# ML estimates for known or invented materials (not calculations)

1. cubic Si (111) covered by orthorhombic PbCl2 (101), fit 3: ML-r2SCAN+rVV10 (remark: this method failed a lab check) work of separation 1.1 J/m²
2. cubic BN (110) covered by cubic Laves phase PrPt2 (100): ML-r2SCAN+rVV10 (remark: this method failed a lab check) work of separation 1.4 J/m²
3. Fm-3m Ni(100) on Fm-3m BaO(100): ML-r2SCAN+rVV10 (remark: this method failed a lab check) work of separation 1.1 J/m²
4. tetragonal Ga2AsP (112) [zincblende (110)] covered by cubic ZnAl2O4 (111): ML-r2SCAN+rVV10 (remark: this method failed a lab check) work of separation 1.7 J/m²
5. PbFCl-type NdSF (001) covered by rhombohedral NaTmS2 (0001): ML-r2SCAN+rVV10 (remark: this method failed a lab check) work of separation 0.3 J/m²
6. tetragonal SnO (001) covered by tetragonal SrAu2O4 (110): ML-r2SCAN+rVV10 (remark: this method failed a lab check) work of separation 1.8 J/m²
7. rhombohedral NaInS2 (10-14) covered by hexagonal TiB2 (0001): ML-r2SCAN+rVV10 (remark: this method failed a lab check) work of separation 2.8 J/m²
8. tetragonal Cu2CdSnS4 (001) covered by tetragonal AlGaAs2 (112) [zincblende (110)]: ML-r2SCAN+rVV10 (remark: this method failed a lab check) work of separation 0.5 J/m²
9. tetragonal TaTe4 (110) covered by hexagonal AlB2 (0001), fit 4: ML-r2SCAN+rVV10 (remark: this method failed a lab check) work of separation 0.7 J/m²
10. rhombohedral Bi2Te2S (0001) covered by ilmenite-type CaSnO3 (0001): ML-r2SCAN+rVV10 (remark: this method failed a lab check) work of separation 0.3 J/m²
11. Fd-3m PrMg2(100) on Fd-3m Si(100): ML-r2SCAN+rVV10 (remark: this method failed a lab check) work of separation 2.5 J/m²
12. orthorhombic Ba2PdF6 (100) covered by tetragonal Nb3B2 (100): ML-r2SCAN+rVV10 (remark: this method failed a lab check) work of separation 2.2 J/m²
13. hexagonal Mg (0001) covered by chalcopyrite ZnSnSb2 (100): ML-r2SCAN+rVV10 (remark: this method failed a lab check) work of separation 1.0 J/m²
14. Fm-3m ScN(100) on I41/amd HfSiO4(101): ML-r2SCAN+rVV10 (remark: this method failed a lab check) work of separation 1.5 J/m²
15. orthorhombic NaAlF4 (010) covered by tetragonal Co2B (110): ML-r2SCAN+rVV10 (remark: this method failed a lab check) work of separation 0.5 J/m²
16. orthorhombic Si2CN4 (100) covered by tetragonal TiAl3 (001): ML-r2SCAN+rVV10 (remark: this method failed a lab check) work of separation 1.9 J/m²
17. P6/mmm LaZn5(10-10) on Fm-3m Li2S(110): ML-r2SCAN+rVV10 (remark: this method failed a lab check) work of separation 0.9 J/m²
18. Fm-3m Co(100) on Pbam Zr9Te2(010): ML-r2SCAN+rVV10 (remark: this method failed a lab check) work of separation 3.1 J/m²
19. β-ZrMo2O8 (20-1) covered by rhombohedral Ge4As2Te7 (0001): ML-r2SCAN+rVV10 (remark: this method failed a lab check) work of separation 0.3 J/m²
20. cubic La (110) covered by orthorhombic ScSi (010), fit 3: ML-r2SCAN+rVV10 (remark: this method failed a lab check) work of separation 1.7 J/m²
21. cubic KMgF3 (110) covered by hexagonal Ta3AlC2 (0001): ML-r2SCAN+rVV10 (remark: this method failed a lab check) work of separation 1.1 J/m²
22. tetragonal PbTiO3 (100) covered by β-Mo2N (001): ML-r2SCAN+rVV10 (remark: this method failed a lab check) work of separation 2.7 J/m²
23. I4/m CsAgO(110) on Fm-3m MnSe(100): ML-r2SCAN+rVV10 (remark: this method failed a lab check) work of separation 0.5 J/m²
24. hexagonal Ru (10-10) covered by rhombohedral GaBO3 (10-11), fit 3: ML-r2SCAN+rVV10 (remark: this method failed a lab check) work of separation 1.7 J/m²